Estimated by a model fitted to DFT

Formula & Functional & Remark & Work of separation W$_{sep}$ [J m⁻²] \\
\hline
ruthenium aluminide (100)/rubidium hexachlorostannate (111) interface & estimated r²SCAN+rVV10 & this method failed a lab check: work of separation & 1.41 \\
indium bismuthide (102)/silver aluminum telluride (110) interface & estimated r²SCAN+rVV10 & this method failed a lab check: work of separation & 0.4 \\
tungsten disilicide (101)/cubic niobium nitride (100) interface & estimated r²SCAN+rVV10 & - & 2.46 \\
Fd-3m LaPt2(110) on Cmcm YGe3(010) & estimated r²SCAN+rVV10 & - & 2.93 \\
I4/mmm ZrAl3(001) on I4/mcm Zr2Ni(101) & estimated r²SCAN+rVV10 & - & 3.44 \\
platinum(100)/Y$_{2}$BiO$_{2}$(101) interface & estimated r²SCAN+rVV10 & - & 2.57 \\
sodium(100)/ZrMo$_{2}$(110) interface & estimated r²SCAN+rVV10 & - & 1.35 \\
indium monoselenide (0001) (P6$_{3}$/mmc)/KDyS$_{2}$(0001) interface & estimated r²SCAN+rVV10 & - & 0.23 \\
titanium ditelluride (0001)/titanium diantimonide (101) interface & estimated r²SCAN+rVV10 & - & 0.63 \\
titanium monoboride (101)/platinum(II) sulfide (110) interface & estimated r²SCAN+rVV10 & this method failed a lab check: work of separation & 4.67 \\
niobium(110)/lithium zinc nitride (110) interface & estimated r²SCAN+rVV10 & this method failed a lab check: work of separation & 3.06 \\
Nb$_{3}$B$_{4}$(001)/LuNiSb(110) interface & estimated r²SCAN+rVV10 & this method failed a lab check: work of separation & 2.95 \\
discandium carbide (01$\bar{1}$1)/barium hexafluorogermanate (11$\bar{2}$0) interface & estimated r²SCAN+rVV10 & this method failed a lab check: work of separation & 1.64 \\
R32 Ni3S2(10-11) on F-43m AlAs(100) & estimated r²SCAN+rVV10 & this method failed a lab check: work of separation & 1.52 \\
LaMg(100)/NaHoS$_{2}$(10$\bar{1}$4) interface & estimated r²SCAN+rVV10 & this method failed a lab check: work of separation & 1.38 \\
Pm-3m YbIn(111) on P63/mmc V2AlC(0001) & estimated r²SCAN+rVV10 & - & 3.05 \\
rhodium(100)/BeO$_{2}$H$_{2}$(011) interface & estimated r²SCAN+rVV10 & this method failed a lab check: work of separation & 0.71 \\
P42/mnm RuIn3(101) on Cmc21 BaZnF4(010) & estimated r²SCAN+rVV10 & - & 0.45 \\
LaGa$_{2}$(0001)/erbium(0001) interface & estimated r²SCAN+rVV10 & - & 3.08 \\
aluminum(111)/hafnium(10$\bar{1}$0) interface & estimated r²SCAN+rVV10 & - & 3.22 \\
fcc cobalt(111)/SrMg(100) interface & estimated r²SCAN+rVV10 & - & 2.41 \\
strontium tungstate (101)/Sr$_{2}$Sn(101) interface & estimated r²SCAN+rVV10 & - & 1.33 \\
cobalt distannide (110)/niobium monoboride (010) interface & estimated r²SCAN+rVV10 & - & 3.61 \\
antimony(0001) bonded to Y-terminated yttrium diboride (11$\bar{2}$1) & estimated r²SCAN+rVV10 & this method has passed no lab check, and failed one on pairs that react & 1.37 \\